crystal; symmetry; method; DOS at E_F [per eV per atom]
tetragonal NbAgIn2; P4/mmm, #123; ML-r²SCAN; 0.253
tetragonal Cr3IrPtO10; P4/mmm, #123; ML-r²SCAN+U; 0.313
monoclinic TaTiCu3Pd; C2/m, #12; ML-r²SCAN; 0.512
hexagonal Co6MnSn; P-6m2, #187; ML-r²SCAN; 0.86